Surrogate-model predictions

1. ferroelectric orthorhombic hafnium dioxide, silicon-arsenic pair (Si_Hf–As_Hf): estimated HSE06 E_bind for As_Hf (q = -3) + Si_Hf (q = 0) → (As_Hf–Si_Hf) (q = -3) (positive means attraction) 0.8 eV
2. 4H-silicon carbide, tellurium-germanium pair (Te_Si–Ge_Si): ML-estimated HSE06 E_bind for Ge_Si (q = 0) + Te_Si (q = +1) → (Ge_Si–Te_Si) (q = +1) (positive means attraction) -0.06 eV